Surrogate-model predictions for real and hypothetical materials (not calculations)

Formula & Symmetry & Method & Optical constant n at 589 nm \\
\hline
KHCO2 & P-3m1 & ML-r²SCAN shifted to the HSE06 gap & 1.53 \\
Mo$_{2}$AmSr$_{3}$O$_{8}$ & Amm2, No. 38 & ML-r²SCAN+U shifted to the HSE06 gap & 1.83 \\